These calculated values have been blurred a little, so none is exact

Task: estimate the approximate HSE06 result for the In_Si-Co_i pair in Si-I.
Answer: charge-conserving binding energy for In_Si(-1) + Co_i(+1) → In_Si–Co_i(0) 0.55 eV

Q: What does approximate HSE06 give for a V_Hf vacancy in HfO2 [Pca21] (remark: the host may rearrange around v_Hf(-1); v_Hf can rearrange into a lower defect)?
A: The position of the -1/-2 level above the VBM is 1.64 eV.

Q: What does approximate HSE06 give for a Sc atom occupying a Ga site next to a Ga_i interstitial in wurtzite GaN [P63mc] (remark: Sc_Ga–Ga_i(+1) has rearranged away from the named sites; the host may rearrange around Sc_Ga–Ga_i(-1))?
A: The thermodynamic +1/-1 level above the valence band is 3 eV.

Q: What does approximate HSE06 give for an O vacancy beside a Si atom occupying an Al site in α-Al2O3 (remark: Si_Al–v_O can rearrange into a lower defect)?
A: The transition level above valence band (+2/+1) is 3.3 eV.

Task: estimate the approximate HSE06 result for interstitial H in monoclinic ZrO2 [P21/c].
Answer: transition level for +1/-1 relative to the VBM 3.75 eV

Q: What does approximate HSE06 give for a complex of magnesium replacing a zinc atom and the zinc vacancy in wurtzite ZnO?
A: The complex binding energy, Mg_Zn(0) + v_Zn(0) → Mg_Zn–v_Zn(0) is 0.37 eV.

Task: estimate the approximate HSE06 result for F on C's site next to P on C's site in 4H-SiC [P63mc] (remark: F_C–P_C(+4) may not be converged).
Answer: transition level above valence band (+4/+2) -0.33 eV